Surrogate-model predictions

Compound & Theory & Remark & Result \\
\hline
CoSi(100)/Cs$_{2}$GeF$_{6}$(111) & ML-predicted r²SCAN+rVV10 & this method failed a lab check: work of separation & interface separation energy 0.27 J m-2 \\
Au(001) on ZrO2(111) (baddeleyite structure) & ML-predicted r²SCAN+rVV10 & this method failed a lab check: a work of adhesion's change between two substrates & work of interfacial separation per unit area 0.73 J m-2 \\
TiO$_{2}$(101) [I4$_{1}$/amd]/rhombohedral LaAlO$_{3}$(10$\bar{1}$4) & ML-predicted r²SCAN+rVV10 & - & interface separation energy 1.54 J m-2 \\
Cu$_{3}$Au(111)/ilmenite-type CaSnO$_{3}$(0001) & ML-predicted r²SCAN+rVV10 & this method failed a lab check: work of separation & interface separation energy 0.75 J m-2 \\
Sn(110)/Bi$_{2}$Se$_{3}$O$_{10}$(110) & ML-predicted r²SCAN+rVV10 & this method failed a lab check: work of separation & interface separation energy 0.49 J m-2 \\
CuPd(110) coating on sinoite-type Si$_{2}$N$_{2}$O(110) & ML-predicted r²SCAN+rVV10 & this method failed its lab check & work of interfacial separation per unit area 1.88 J m-2 \\
TiSi$_{2}$(001) [Cmcm]/CuInSe$_{2}$(101) & ML-predicted r²SCAN+rVV10 & this method failed a lab check: work of separation & interface separation energy 1.34 J m-2 \\
PtSi(100)/DyCl$_{3}$(001) & ML-predicted r²SCAN+rVV10 & this method failed a lab check: work of separation & interface separation energy 0.52 J m-2 \\
InS(100)/SmSF(001) & ML-predicted r²SCAN+rVV10 & - & interface separation energy 0.36 J m-2 \\
YIr$_{2}$(110)/LaRhO$_{3}$(100) & ML-predicted r²SCAN+rVV10 & this method failed a lab check: work of separation & interface separation energy 3.36 J m-2 \\
Ag$_{2}$F(10$\bar{1}$0)/Hf$_{5}$Al$_{3}$N(10$\bar{1}$0) & ML-predicted r²SCAN+rVV10 & - & interface separation energy 3.17 J m-2 \\
TiSi$_{2}$(111) [Fddd]/AgAlTe$_{2}$(110) & ML-predicted r²SCAN+rVV10 & this method failed a lab check: work of separation & interface separation energy 0.69 J m-2 \\
Te(10$\bar{1}$0)/RbYS$_{2}$(10$\bar{1}$4) & ML-predicted r²SCAN+rVV10 & - & interface separation energy 0.35 J m-2 \\
I4/mmm Pr2O2Te(101) on R-3m RbYS2(11-20) & ML-predicted r²SCAN+rVV10 & - & interface separation energy 0.79 J m-2 \\
Ni(100)/Al(110) & ML-predicted r²SCAN+rVV10 & - & interface separation energy 4.12 J m-2 \\
Nb(110)/HfMo$_{2}$(100) & ML-predicted r²SCAN+rVV10 & - & interface separation energy 4.44 J m-2 \\
Ni$_{3}$Si(110)/BaS(100) & ML-predicted r²SCAN+rVV10 & this method failed a lab check: work of separation & interface separation energy 1.47 J m-2 \\
ZrH$_{2}$(101)/Pd$_{3}$Sn(100) & ML-predicted r²SCAN+rVV10 & - & interface separation energy 3.19 J m-2 \\
Pd$_{7}$Se$_{4}$(110)/CsAgO(100) & ML-predicted r²SCAN+rVV10 & this method failed a lab check: work of separation & interface separation energy 0.67 J m-2 \\
YGe(001)/Na(100) & ML-predicted r²SCAN+rVV10 & - & interface separation energy 0.75 J m-2 \\
Fm-3m Au(110) on P63/mmc Ti(10-11) & ML-predicted r²SCAN+rVV10 & - & interface separation energy 4.06 J m-2 \\
Pm-3m Fe4N(111) on P63/mmc Zr(0001) & ML-predicted r²SCAN+rVV10 & - & interface separation energy 4.48 J m-2 \\
I41/amd Mo2N(001) on Fm-3m SrSe(100) & ML-predicted r²SCAN+rVV10 & this method failed a lab check: work of separation & interface separation energy 1.26 J m-2 \\
P63/mmc Ta3AlC2(0001) on R-3m Y2C(10-14) & ML-predicted r²SCAN+rVV10 & - & interface separation energy 3.07 J m-2 \\
Ta(110)/PtGe(101) & ML-predicted r²SCAN+rVV10 & - & interface separation energy 4.3 J m-2 \\
ZnAl$_{2}$Te$_{4}$(100)/Cu$_{2}$WS$_{4}$(001) & ML-predicted r²SCAN+rVV10 & - & interface separation energy 0.15 J m-2 \\
Fm-3m CaF2(110) on Cc Cu2GeSe3(010) & ML-predicted r²SCAN+rVV10 & - & interface separation energy 0.67 J m-2 \\
Ba(110) coating on δ-MoN-type MoN(10$\bar{1}$1) & ML-predicted r²SCAN+rVV10 & this method has passed no lab check, and failed one on pairs that react & work of interfacial separation per unit area 1.96 J m-2 \\
LaRhO$_{3}$(001)/YScO$_{3}$(001) & ML-predicted r²SCAN+rVV10 & - & interface separation energy 3.57 J m-2 \\
Co$_{2}$Si(001)/PdCu$_{3}$(100) & ML-predicted r²SCAN+rVV10 & - & interface separation energy 3.49 J m-2 \\
PdSe$_{2}$(001)/KSnAs(10$\bar{1}$0) & ML-predicted r²SCAN+rVV10 & - & interface separation energy 0.67 J m-2 \\
Au(100)/AlB$_{2}$(10$\bar{1}$1) & ML-predicted r²SCAN+rVV10 & - & interface separation energy 2.42 J m-2 \\